# Neural-network predictions for possibly hypothetical materials

Q: What does ML-r2SCAN+rVV10 give for HfSe3Tl2 (space group P-1, no. 2) (remark: without LO-TO splitting)?
A: The highest-frequency Γ mode without LO–TO splitting is 211 cm⁻¹.

Q: What does ML-r2SCAN+U give for AgO6Rh2Te (space group P1, no. 1) (remark: without LO-TO splitting)?
A: The highest-frequency Γ mode without LO–TO splitting is 626 cm⁻¹.